Estimated by a model fitted to DFT

The C_O-Zn_Si complex in alpha-quartz SiO2 [P3221] was studied in ML-estimated HSE06 (remark: shallow levels aren't counted), where its -2/-3 ionization level above the VBM equals 6.63 eV.
Within ML-estimated HSE06, Ca occupying one Zr site as a nearest neighbour of one Sr atom in place of a host Hf atom in Hf0.5Zr0.5O2 in hafnia's polar orthorhombic form, with Hf and Zr in alternate (001) planes (remark: shallow levels aren't counted) is found to have a transition level above valence band (-2/-4) of 1.74 eV.
Within ML-predicted HSE06, the first-neighbour pair formed by one Sb atom in place of a host C atom and a single La atom replacing C in 4H-SiC (remark: shallow levels aren't counted) is found to have a +4/+3 level below the conduction band minimum of 3.05 eV.
Within estimated HSE06, a missing Ga atom beside P in place of one Ga atom in zinc-blende GaAs [F-43m] (remark: shallow levels aren't counted) is found to have a ε(0/-1) referenced to the valence band edge of 0.28 eV.
Within estimated HSE06, a nearest-neighbor pair of a Ti_Si substitution and antimony in place of one zirconium atom in ZrSiO4 [I41/amd] is found to have an energy gain upon Sb_Zr(-1) + Ti_Si(-1) → Sb_Zr–Ti_Si(-2) of 0.17 eV.
Lithium in place of one zinc atom next to a chromium interstitial in wurtzite ZnO was studied in surrogate HSE06 (remark: shallow levels aren't counted), where its +2/+1 thermodynamic level (from VBM) equals 1.17 eV.
Within ML-estimated HSE06, one In atom in place of a host Al atom with a single N interstitial as its nearest neighbour in wurtzite AlN (remark: shallow levels aren't counted) is found to have a depth of the 0/-1 level below the CBM of 2.93 eV.
Within ML-HSE06, the Li_Al-Y_Al complex in α-Al2O3 (remark: shallow levels aren't counted) is found to have a location of ε(+2/+1) above the valence band edge of 0.31 eV.
An empty Ge lattice site next to Sr on the Ge sublattice in quartz-type GeO2 was studied in surrogate HSE06, where its pair binding energy for a Fermi level at mid-gap equals 3.18 eV.
Ge in interstitial configuration [0] in InP [F-43m] (zinc-blende) was studied in estimated r2SCAN, where its migration barrier equals 0.85 eV.
Migration of interstitial B in ZrO2 [P42/nmc] (tetragonal, charge -1) was studied in estimated r2SCAN, where its migration energy equals 1.63 eV.
Ba occupying one Hf site next to one Mn atom in place of a host Hf atom in monoclinic HfO2 was studied in ML-HSE06 (remark: shallow levels aren't counted), where its transition level above valence band (-1/-2) equals 2 eV.
Within surrogate HSE06, Al on the In site paired with an extra, interstitial Ni atom in bixbyite In2O3 (remark: shallow levels aren't counted) is found to have a position of the +1/0 level above the VBM of 2.49 eV.
Within estimated HSE06, Zn at a site normally held by Ge and Cl substituting for Ge side by side in Ge-I is found to have a binding energy (positive if they attract) (Cl_Ge(+3) + Zn_Ge(-2) → Cl_Ge–Zn_Ge(+1)) of 2.33 eV.
The 1NN complex of Al at a site normally held by Sc with substitutional Ta on the Sc site in cubic Sc2O3 [Ia-3] was studied in ML-predicted HSE06, where its fixed-charge binding energy (q = +1) equals 0.16 eV.
The La_Mo-V_Mo complex in bulk 2H-MoS2 was studied in ML-predicted HSE06 (remark: shallow levels aren't counted), where its ε(+1/0) referenced to the valence band edge equals 0.12 eV.
Within estimated HSE06, Mo(i) in the +2 charge state in ZnTe [F-43m] (zinc-blende) is found to have a migration barrier of 1.1 eV.
The Mn interstitial adjacent to Li at an interstitial site in wurtzite GaN was studied in ML-HSE06 (remark: shallow levels aren't counted), where its +1/0 thermodynamic level (from VBM) equals 3.18 eV.
Within ML-HSE06, a complex of an extra, interstitial Cl atom and a Mn atom at an interstitial site in Si-I (remark: shallow levels aren't counted) is found to have a +1/0 level relative to the VBM of 0.75 eV.
The -1 state of interstitially diffusing N in SnO2 (rutile) was studied in surrogate HSE06, where its migration energy equals 1.68 eV.
A single C interstitial adjacent to Mn at an interstitial site in C [Fd-3m] was studied in ML-predicted HSE06, where its fixed-charge binding energy for C_i(0) + Mn_i(+1) → C_i–Mn_i(+1) equals 4.79 eV.
Within ML-estimated HSE06, Na substituting for Ga paired with Zn substituting for Ga in β-Ga2O3 (remark: shallow levels aren't counted) is found to have a transition level for -2/-3 relative to the VBM of 2.15 eV.
Sc on B's site next to interstitial C in zinc-blende BN was studied in ML-predicted HSE06, where its energy lowering upon pairing, Sc_B(0) + C_i(-2) → Sc_B–C_i(-2) equals 1.59 eV.
The P_Si-Be_i pair in orthorhombic Si2N2O was studied in estimated HSE06, where its defect-pair binding energy for P_Si(+1) + Be_i(0) → P_Si–Be_i(+1) equals 1.94 eV.
Within estimated HSE06, the first-neighbour pair formed by Mg at a site normally held by Si and Sn on the Si sublattice in beta-Si3N4 [P63/m] is found to have a binding energy for E_F pinned at mid-gap of -0.11 eV.
Within surrogate r2SCAN, Ge migration by the vacancy mechanism in GaSb [F-43m] (zinc-blende, on Ga's site, paired with a vacancy of Ga, charge 0) is found to have a rate-limiting migration barrier of 1.61 eV.
The C_Ca-Mg_Ca pair in α-CaF2 was studied in estimated HSE06, where its association energy for C_Ca(0) + Mg_Ca(0) → C_Ca–Mg_Ca(0) equals 0.51 eV.
Within surrogate HSE06, the O_As-Ni_i complex in zinc-blende AlAs is found to have a binding energy, neutral complex from neutral partners of 0.61 eV.
Mobile interstitial Bi carrying total charge +5 in hexagonal La2O3 was studied in ML-predicted r2SCAN, where its energy barrier for diffusion (excluding formation) equals 1.73 eV.
Within surrogate HSE06, the Ga_Y-Fe_i pair in bixbyite Y2O3 is found to have a binding energy (positive if they attract) (between neutral defects) of 0.65 eV.
Within estimated HSE06, a complex of Ca occupying one Ti site and the C_O substitutional defect at nearest-neighbour separation in rutile (TiO2) (remark: shallow levels aren't counted) is found to have a thermodynamic 0/-1 level above the valence band of 2.77 eV.
Within ML-predicted HSE06, La_int in the +3 charge state in ZnSe (zinc-blende) is found to have an activation energy for migration of 1.47 eV.